Estimated by a model fitted to DFT

Calculations on a monoclinic ZnAs2 (100)/cubic NaCl (100) stack with estimated r²SCAN+rVV10 yield a work per unit area to separate the interface into two free surfaces of 0.2 J/m². With estimated r²SCAN+rVV10, we obtain for a fcc Cu (100)/M-LiTa3O8 (110) stack (remark: this method failed a lab check: work of separation) a work per unit area to separate the interface into two free surfaces of 0.7 J/m². Calculations on a MAX-phase Ti2AlN (0001)/hexagonal ZrB2 (10-11) stack with estimated r²SCAN+rVV10 yield a work per unit area to separate the interface into two free surfaces of 4.1 J/m². Calculations on a trigonal MgBe2N2 (0001)/cubic AlP (111)A stack with estimated r²SCAN+rVV10 yield a work per unit area to separate the interface into two free surfaces of 0.7 J/m². With estimated r²SCAN+rVV10, we obtain for an orthorhombic IrGe (011)/monoclinic Pd7Se2 (001) stack a work per unit area to separate the interface into two free surfaces of 2.5 J/m². Calculations on a hexagonal TiB2 (10-11)/orthorhombic CaTi2O4 (010) stack with estimated r²SCAN+rVV10 yield a work per unit area to separate the interface into two free surfaces of 2.1 J/m². Calculations on Fm-3m Pd(110) on Fm-3m Na2S(111) with estimated r²SCAN+rVV10 (remark: this method failed a lab check: work of separation) yield a work per unit area to separate the interface into two free surfaces of 1.3 J/m². With estimated r²SCAN+rVV10, we obtain for a tetragonal Cr5B3 (101)/cubic NiMnSb (110) stack a work per unit area to separate the interface into two free surfaces of 3.7 J/m². With estimated r²SCAN+rVV10, we obtain for a hexagonal FeSn (10-10)/orthorhombic GeF2 (101) stack (remark: this method failed a lab check: work of separation) a work per unit area to separate the interface into two free surfaces of 0.7 J/m². With estimated r²SCAN+rVV10, we obtain for a film of Pt (001) on anti-anatase-type Mo2N (100) (remark: this method has passed no lab check, and failed one on pairs that react) a reversible work per unit area to separate the interface into two free surfaces of 4.3 J/m². With estimated r²SCAN+rVV10, we obtain for a cubic Na2S (111)/orthorhombic CaTiO3 (010) stack a work per unit area to separate the interface into two free surfaces of 1 J/m². Calculations on an orthorhombic TiGe2 (010)/rhombohedral Sb2Te3 (0001) stack with estimated r²SCAN+rVV10 (remark: this method failed a lab check: work of separation) yield a work per unit area to separate the interface into two free surfaces of 0.6 J/m². With estimated r²SCAN+rVV10, we obtain for a TaN (10-11) (P-62m)/tetragonal NbAs (103) stack a work per unit area to separate the interface into two free surfaces of 2.1 J/m². Calculations on a tetragonal Ir3Si (001)/cubic YMg (100) stack with estimated r²SCAN+rVV10 yield a work per unit area to separate the interface into two free surfaces of 4.7 J/m². With estimated r²SCAN+rVV10, we obtain for a film of La (111) on CuAl2-type Ta2Si (112) (remark: this method has passed no lab check, and failed one on pairs that react) a reversible work per unit area to separate the interface into two free surfaces of 2.9 J/m². With estimated r²SCAN+rVV10, we obtain for a hexagonal Be (10-10)/trigonal Hf2N2S (01-11) stack (remark: this method failed a lab check: work of separation) a work per unit area to separate the interface into two free surfaces of 1.5 J/m². Calculations on a fcc Pt (100)/orthorhombic AgCuS (110) stack with estimated r²SCAN+rVV10 (remark: this method failed a lab check: work of separation) yield a work per unit area to separate the interface into two free surfaces of 2.4 J/m². Calculations on Pm-3n V3Ge(100) on P213 OsSi(100) with estimated r²SCAN+rVV10 (remark: this method failed a lab check: work of separation) yield a work per unit area to separate the interface into two free surfaces of 5.2 J/m². With estimated r²SCAN+rVV10, we obtain for a film of Fe (110) on wurtzite-type BeO (10−10) (remark: this method failed a lab check: a work of adhesion's change between two substrates) a reversible work per unit area to separate the interface into two free surfaces of 1.5 J/m². Calculations on an orthorhombic Co2Si (100)/C49 ZrSi2 (010) stack with estimated r²SCAN+rVV10 yield a work per unit area to separate the interface into two free surfaces of 5.8 J/m². Calculations on a hexagonal MnTe (10-10)/trigonal SrZn2As2 (10-11) stack with estimated r²SCAN+rVV10 yield a work per unit area to separate the interface into two free surfaces of 0.4 J/m². Calculations on a cubic ZrMo2 (100)/rhombohedral RbLaO2 (0001) stack with estimated r²SCAN+rVV10 (remark: this method failed a lab check: work of separation) yield a work per unit area to separate the interface into two free surfaces of 0.5 J/m². With estimated r²SCAN+rVV10, we obtain for a face-centered cubic Ag (110)/monoclinic Pt3Si (10-1) stack a work per unit area to separate the interface into two free surfaces of 2.6 J/m². With estimated r²SCAN+rVV10, we obtain for a cubic LaRh2 (111)/fcc Pt (111) stack a work per unit area to separate the interface into two free surfaces of 3.8 J/m².